compound  space group  system  functional  remark  result
a-Ga$_{0.7}$Zr$_{0.3}$O$_{1.65}$/1L WS$_2$ insulator-semiconductor interface  -  -  ML-r²SCAN with hybrid band edges  a learned potential made the glass; this method failed a lab check  CBO (Ga$_{0.7}$Zr$_{0.3}$O$_{1.65}$ minus WS$_2$) 0.53 eV
amorphous Se$_{14}$Sn$_{67}$W$_{19}$  -  -  ML-r²SCAN+rVV10  a learned potential made the glass  Young's modulus E 51.2 GPa
tetragonal SbGaWO$_6$  P4$_2$nm, #102  at 300 K  ML-r²SCAN+U  -  κ$_{lat}$ without phonon-isotope scattering 11.3 W/m·K
In$_{0.75}$Al$_{0.25}$Sb$_{0.5}$P$_{0.5}$/InAlAs (25% In) heterojunction on a (001) InP substrate  -  -  ML-HSE06 + spin-orbit coupling  this method failed a lab check  E$_c$(In$_{0.25}$Al$_{0.75}$As) - E$_c$(In$_{0.75}$Al$_{0.25}$Sb$_{0.5}$P$_{0.5}$) 0.11 eV
tetragonal Ga$_4$PuO$_8$  P4$_2$/nnm, #134  -  ML-r²SCAN  -  directionally averaged lattice thermal conductivity κ$_l$ at 300 K for a monoisotopic composition (Peierls–Boltzmann equation, r2SCAN) 8.4 W/m·K
Hf(0001) coating on Ta$_3$N$_5$(011)  -  -  ML-r²SCAN+rVV10  this method failed a lab check  work of separation (WoS) 3.31 J/m^2
InGaP (75% In)/GaSb heterojunction on a (001) GaSb substrate  -  -  ML-HSE06 + spin-orbit coupling  this method failed a lab check  E$_c$(GaSb) - E$_c$(In$_{0.75}$Ga$_{0.25}$P) 0.49 eV
orthorhombic HfTiAuN  Cmcm, #63  -  ML-r²SCAN  -  estimated band gap E$_g$ 0.00 eV
monoclinic Y$_2$NiP(10$\bar{1}$) slab  P2$_1$/m, #11  -  ML-r²SCAN+rVV10  -  work function φ 2.86 eV
amorphous B$_{0.38}$Si$_{0.34}$Al$_{0.21}$Na$_{0.07}$O$_{1.6}$  -  -  ML-r²SCAN+rVV10  a learned potential made the glass  Young's modulus E 50.6 GPa
Si(001) with a W$_5$Si$_3$ overlayer, with Be segregated at the interface  -  -  ML-r²SCAN  -  interface energy 1.45 J/m^2
trigonal Ra$_6$PdTi$_5$Cl$_{36}$(0001) slab  P321, #150  -  ML-r²SCAN  -  specific surface energy 0.09 J/m^2
cubic SrPtGa(110) slab  P2$_1$3, #198  -  ML-r²SCAN+rVV10  -  work function φ 2.66 eV
orthorhombic Au$_3$InSb  Cmcm, #63  -  ML-r²SCAN  -  shear elastic modulus 16.9 GPa
Ti2NbO6  P-31m  (0001) surface  ML-RPBE  -  E$_{ads}$(O) from RPBE 0.26 eV
Cs$_2$P$_3$(001) deposited on WS$_2$(0001), lattice match 2  -  -  ML-r²SCAN+rVV10  this method failed a lab check  work of interfacial separation 0.30 J/m^2
LaAl$_{0.25}$Y$_{0.75}$O$_3$/CaSnO$_3$ heterojunction on a (001) CaHfO$_3$ substrate  -  -  an ML model of a dielectric-dependent hybrid + spin-orbit coupling  this method failed a lab check  E$_v$(LaAl$_{0.25}$Y$_{0.75}$O$_3$) - E$_v$(CaSnO$_3$) 0.88 eV
orthorhombic Mn$_3$Mg$_2$Au$_3$Zn  Amm2, #38  -  ML-r²SCAN  -  E$_{form}$ -0.36 eV/atom
tetragonal Sr$_4$Ca$_6$Ta$_5$N$_{15}$  P4$_2$mc, #105  -  ML-r²SCAN  -  effective mass of holes 1.40 m₀
amorphous S$_{28}$Se$_{38}$Sn$_{34}$  -  -  ML-r²SCAN+rVV10  a learned potential made the glass  mass per unit volume 4.67 g/cm³
Y8Al3Ir2Os2Pt6  C2/c  -  ML-r²SCAN  -  bare plasma frequency ω$_{pl}$ 2.15 eV
Cu$_2$ZnSnS$_4$(100)/BaSiN$_2$(010) stack  -  -  ML-r²SCAN+rVV10 with HSE06 band edges  -  E$_v$(Cu$_2$ZnSnS$_4$) - E$_v$(BaSiN$_2$) -0.65 eV
tetragonal Mg$_2$CdF$_6$(110) slab  P4$_2$/mnm, #136  -  an ML model of the study of adsorption in HSE06 (starting from r²SCAN's structures)  -  DFT-HSE06 adsorption energy of atomic nitrogen 3.54 eV
Ce(001) coating on C49-type TiSi$_2$(010)  -  -  ML-r²SCAN+rVV10  this method failed a lab check  work of separation (WoS) 3.00 J/m^2